A fitted model's guesses for materials that may not exist:

ML-r²SCAN+rVV10 shifted to the HSE06 gap predicts that Rb$_{11}$Tl$_6$Cl$_{29}$ in No. 12 has an efficiency of an ideal solar cell 0.5 μm thick by direct absorption of 5 %. ML-r²SCAN+rVV10 shifted to the HSE06 gap predicts that C$_8$H$_{12}$N$_2$NiO$_4$S in No. 26 has an efficiency of an ideal solar cell 0.5 μm thick by direct absorption of 0 %.